Machine-learning estimates, not calculations

Crystal & Functional & Remark & Work of interfacial separation [J m⁻²] \\
\hline
fcc Al(100)/trigonal NiTe$_2$(0001) & ML-predicted r2SCAN+rVV10 & - & 0.89 \\
cubic TiIr$_3$(111)/cubic Mg$_2$Sn(111) & ML-predicted r2SCAN+rVV10 & this method failed a lab check: work of separation & 2.49 \\
Pm-3m MgAg(111) on Pm-3m MgAu(111) & ML-predicted r2SCAN+rVV10 & - & 2.7 \\
monoclinic TiO(001)/rhombohedral CuAlO$_2$(01-12) & ML-predicted r2SCAN+rVV10 & this method failed a lab check: work of separation & 1.18 \\
Im-3m Nb(100) on I4/mmm TiAl3(112) & ML-predicted r2SCAN+rVV10 & - & 3.35 \\
tetragonal Mo$_2$B(211)/orthorhombic YGe$_3$(001) & ML-predicted r2SCAN+rVV10 & - & 3.11 \\
cubic CoSi$_2$(111)/AuCu3-type TmIn$_3$(100) & ML-predicted r2SCAN+rVV10 & - & 2.39 \\
P21/m ZrS3(001) on Pa-3 ZnSe2(110) & ML-predicted r2SCAN+rVV10 & - & 0.26 \\
cubic TaC(100)/tetragonal CaO$_2$(001) & ML-predicted r2SCAN+rVV10 & this method failed a lab check: work of separation & 4.49 \\
hexagonal YGa$_2$(10-11)/hexagonal AuSn(10-10) & ML-predicted r2SCAN+rVV10 & - & 1.71 \\
Pu2C3-type Y$_2$C$_3$(110)/tetragonal CuInSe$_2$(110) & ML-predicted r2SCAN+rVV10 & this method failed a lab check: work of separation & 2 \\
P21/m HfTe3(001) on Fd-3m SrPd2(100) & ML-predicted r2SCAN+rVV10 & - & 1.53 \\